Learned estimates of DFT results:

Calculations on the interface of BiGaO3 with KxAg1−xTaO3 (x = 0.5), (001) orientation, at the in-plane lattice constant of BaTiO3 with an ML model of a dielectric-dependent hybrid + SOC (remark: this method failed a lab check) yield a hole barrier from the first layer into the second of 0.64 eV.
Calculations on amorphous Ga57Na43 oxynitride with 49% N with ML-r2SCAN+rVV10 (remark: a learned potential made the glass) yield a density of 4.21 g/cm³.
With ML-r2SCAN meta-GGA, we obtain for K8Ti3SnF24 (#136) a static dielectric constant of 7.1.
With an ML model of a learned potential, we obtain for amorphous (Ta2O5)0.45(La2O3)0.31(Al2O3)0.24 a density of 6.09 g/cm³.